ML-GW (G0W0@r2SCAN) gives UIn$_{3}$ReSb$_{3}$O$_{15}$ (P2$_{1}$) an estimated band gap of 2.35 eV.
ML-HSE06 gives InZr2SiN5 (Pbcn) an estimated band gap of 2.74 eV.
ML-HSE06 predicts that Ga$_{6}$SF$_{2}$ (P3m1) has an estimated band gap of 0.00 eV.
ML-HSE06 gives YHf2Cu2GeSe8 (R-3m) an estimated band gap of 0.00 eV.
ML-HSE06 gives Li$_{6}$SbAs (I4$_{1}$/amd) an estimated band gap of 1.30 eV.
ML-HSE06 gives Ca$_{2}$Al$_{6}$Ga$_{4}$GeO$_{19}$ (P4/mmm) an estimated band gap of 5.07 eV.
ML-HSE06 predicts that Sr$_{2}$Sc$_{5}$P$_{3}$O$_{6}$ (C2/m) has an estimated band gap of 1.33 eV.
ML-HSE06 gives disodium manganese diphosphate (P2$_{1}$/c) an estimated band gap of 5.27 eV.
ML-HSE06 predicts that Mn$_{3}$Se$_{2}$ (P-42$_{1}$m) has an estimated band gap of 1.40 eV.
ML-DD-r2SCANH with spin-orbit coupling predicts that Al26GaP27 (F-43m) has an estimated band gap of 2.57 eV.
ML-DD-r2SCANH with spin-orbit coupling predicts that V2In4Ag4Sb2Te7 (C2) has an estimated band gap of 0.73 eV.
ML-HSE06 gives K$_{2}$UPuSe$_{4}$ (P2/m) an estimated band gap of 0.62 eV.
ML-HSE06 predicts that Sb$_{3}$(Se$_{2}$O$_{5}$)(SeO$_{3}$)$_{3}$F (Cc) has an estimated band gap of 4.35 eV.
ML-HSE06 predicts that Cd$_{3}$Sn$_{2}$PdF$_{12}$ (P2$_{1}$) has an estimated band gap of 2.88 eV.
ML-HSE06 predicts that ThRu$_{2}$Ga$_{2}$ (I4/mmm) has an estimated band gap of 0.00 eV.
ML-HSEsol gives Cs12PbHg11Sb12S36 (Cm) an estimated band gap of 2.41 eV.
ML-HSE06 gives Sc$_{3}$I$_{7}$Br (P3m1) an estimated band gap of 0.20 eV.
ML-HSE06 gives K$_{6}$Na$_{2}$Tl$_{4}$TcPbCl$_{18}$ (P-1) an estimated band gap of 2.87 eV.
ML-DD-r2SCANH with spin-orbit coupling predicts that CaMgBeCdSe$_{4}$ (P-1) has an estimated band gap of 3.47 eV.
ML-G0W0 with spin-orbit coupling predicts that SmAcBe2O5 (Cc) (remark: 4f levels left out) has an estimated band gap of 6.60 eV.
ML-HSE06+D3 gives Mg$_{2}$Ca$_{2}$As$_{2}$Te (R-3m) an estimated band gap of 1.97 eV.
ML-HSE06 gives LuSc$_{3}$Be$_{6}$I$_{24}$ (P622) an estimated band gap of 3.15 eV.
ML-HSE06 predicts that YMgBi2 (P4/nmm) has an estimated band gap of 0.00 eV.
ML-HSE06+D3 predicts that Hg₂AsBr (I4̄2d) has an estimated band gap of 1.07 eV.
ML-HSE06 gives BaRhPtIn$_{2}$ (P4/nmm) an estimated band gap of 0.00 eV.
ML-HSE06 gives Tl$_{2}$Rh$_{2}$SnS$_{6}$ (P-31m) an estimated band gap of 1.26 eV.
ML-HSE06 gives GaNiSiO$_{4}$ (P-62c) an estimated band gap of 2.83 eV.
ML-HSE06 predicts that BaNiPuS$_{3}$ (Cmcm) has an estimated band gap of 0.13 eV.
ML-HSE06 predicts that CaLa$_{6}$Te$_{8}$ (Fm-3m) has an estimated band gap of 0.00 eV.
ML-HSE06 gives Gd3YO6 (R-3) an estimated band gap of 5.65 eV.
ML-HSE06 gives titanium monophosphide (P6$_{3}$/mmc) an estimated band gap of 0.00 eV.
ML-HSE06+D3 gives K$_{2}$RbY$_{6}$Sc$_{2}$Bi$_{3}$S$_{18}$ (P3) an estimated band gap of 2.70 eV.